Task: estimate the ML-DFT-r2SCAN result for La6MgCo3Cu2P9Rh13 in P-4m2.
Answer: R at the reflectance dip 45 %

Task: estimate the ML-DFT-r2SCAN result for Ca2Zn4Ga3Si in P-4m2.
Answer: R at the reflectance dip 50 %

Q: What does ML-DFT-r2SCAN give for Ba3MgCo in Pm-3m?
A: The R at the reflectance dip is 45 %.

Q: What does ML-DFT-r2SCAN give for Al5Ca2La3Sn in P-6m2?
A: The R at the reflectance dip is 52 %.

Task: estimate the ML-DFT-r2SCAN result for Br2ClPt12Si9Sr6 in P4/nmm.
Answer: R at the reflectance dip 34 %

Q: What does ML-DFT-r2SCAN give for AlMoN2 in Pnma?
A: The R at the reflectance dip is 31 %.

Q: What does ML-DFT-r2SCAN give for Ge5HfNb2Si in Pm-3m?
A: The R at the reflectance dip is 52 %.

Q: What does ML-DFT-r2SCAN give for ZrNiFeAu in Pmmm?
A: The R at the reflectance dip is 55 %.

Q: What does ML-r²SCAN+rVV10 give for MgGeBi2 in I-42d?
A: The R at the reflectance dip is 37 %.

Task: estimate the ML-DFT-r2SCAN result for Na3Li3Hf2Mn8Al16 in Pnma.
Answer: R at the reflectance dip 49 %

Q: What does ML-DFT-r2SCAN give for Ba4Ge9Mg2Na2 in Cmmm?
A: The R at the reflectance dip is 39 %.

Task: estimate the ML-DFT-r2SCAN result for O3PSc6W2 in C2/m.
Answer: R at the reflectance dip 41 %

Q: What does ML-r²SCAN+rVV10 give for Bi2SnZn in I-42d?
A: The R at the reflectance dip is 39 %.

Task: estimate the ML-DFT-r2SCAN result for CoNiSc3Si2Sn2 in P-62m.
Answer: R at the reflectance dip 45 %

Q: What does ML-DFT-r2SCAN give for Mg6Sn5Y in P-3m1?
A: The R at the reflectance dip is 54 %.

Q: What does ML-DFT-r2SCAN give for Ga2Pt2Y in P4/nmm?
A: The R at the reflectance dip is 38 %.

Q: What does ML-r²SCAN+rVV10 give for Bi2Cd9Pd7Sr in P4/nmm?
A: The R at the reflectance dip is 50 %.

Q: What does ML-DFT-r2SCAN give for Al3Ir8Sc4Si in Pm-3m?
A: The R at the reflectance dip is 35 %.

Task: estimate the ML-DFT-r2SCAN result for Ca7Mn9Sr6V39 in Amm2.
Answer: R at the reflectance dip 49 %

Task: estimate the ML-DFT-r2SCAN result for Co2Cu3P in P-4m2.
Answer: R at the reflectance dip 49 %

Task: estimate the ML-DFT-r2SCAN result for CuGe2PtY2 in P-6m2.
Answer: R at the reflectance dip 24 %

Q: What does ML-DFT-r2SCAN give for SnRuB2 in Pnma?
A: The R at the reflectance dip is 45 %.

Task: estimate the ML-DFT-r2SCAN result for NbPd5Rh6 in Cmmm.
Answer: R at the reflectance dip 67 %

Task: estimate the ML-DFT-r2SCAN result for Ir5CuGa4 in P4/mmm.
Answer: R at the reflectance dip 46 %

Task: estimate the ML-DFT-r2SCAN result for Sr4Cr2Cd2Ni6As11 in Cmmm.
Answer: R at the reflectance dip 37 %

Task: estimate the ML-DFT-r2SCAN result for Zr4RhGa3 in P4/mmm.
Answer: R at the reflectance dip 49 %

Task: estimate the ML-DFT-r2SCAN result for Y3RuRh in P21/c.
Answer: R at the reflectance dip 49 %

Q: What does ML-DFT-r2SCAN give for Cu6Li14Mg5Mn3 in P2_1/m?
A: The R at the reflectance dip is 56 %.

Q: What does ML-DFT-r2SCAN give for TaVCoNi10 in P-6m2?
A: The R at the reflectance dip is 62 %.

Task: estimate the ML-r²SCAN+rVV10 result for AlSb3Zn3 in P-4m2.
Answer: R at the reflectance dip 44 %

Task: estimate the ML-DFT-r2SCAN result for Pd9Sc2Sn4Ti in I4/m.
Answer: R at the reflectance dip 46 %

Task: estimate the ML-DFT-r2SCAN result for CuSiZr2 in P4/mbm.
Answer: R at the reflectance dip 40 %